Machine-learning estimates, not calculations

With ML-estimated HSE06, we obtain for O on As's site next to interstitial Cu in zinc-blende GaAs in F-43m (remark: shallow levels aren't counted) a ε(+2/0) above the valence band maximum of 0.43 eV.
Calculations on the I_N-V_N pair in hexagonal BN with ML-estimated HSE06 yield a binding energy (positive if they attract) (between neutral defects) of 2.43 eV.
With surrogate r2SCAN, we obtain for N_C–V_C pair carrying total charge -2 in 3C-SiC a hopping barrier for long-range diffusion of 3.77 eV.
With ML-estimated HSE06, we obtain for Br migration by the interstitial mechanism in CdTe in F-43m (zinc-blende, charge +1) a migration barrier of 0.64 eV.
Calculations on the S_O-O_i pair in β-Ga2O3 with surrogate HSE06 (remark: shallow levels aren't counted) yield a location of ε(+5/+4) above the valence band edge of 0.45 eV.
Calculations on C in place of one O atom next to Re at a La site in hexagonal La2O3 with ML-predicted HSE06 (remark: shallow levels aren't counted) yield a position of the +1/0 level above the VBM of 3.05 eV.
With surrogate HSE06, we obtain for the Au_Si-Co_i pair in silicon a pair binding energy at total charge -1 of 1.36 eV.
Calculations on a complex of Ge at a Zr site and an extra, interstitial Cl atom in monoclinic ZrO2 in P21/c with estimated HSE06 yield a stabilization energy of the pair in Ge_Zr(0) + Cl_i(0) → Ge_Zr–Cl_i(0) of 0.75 eV.
With estimated HSE06, we obtain for the nearest-neighbour pair of Te on the O sublattice and Sn occupying one Ge site in rutile GeO2 (remark: shallow levels aren't counted) a ε(+1/0) above the valence band maximum of 1.38 eV.
With ML-predicted HSE06, we obtain for titanium at an aluminum site beside a tellurium atom occupying an oxygen site in θ-Al2O3 in C2/m a fixed-charge binding energy for Te_O(0) + Ti_Al(-1) → Te_O–Ti_Al(-1) of 0.74 eV.
Calculations on interstitial F next to interstitial Li in polar orthorhombic HfO2 with estimated HSE06 yield a binding energy in the neutral charge state of 4.87 eV.
With surrogate HSE06, we obtain for F on O's site next to Te on O's site in rock-salt MgO (remark: shallow levels aren't counted) a thermodynamic charge transition level (+2/+1) from the valence band of 1.19 eV.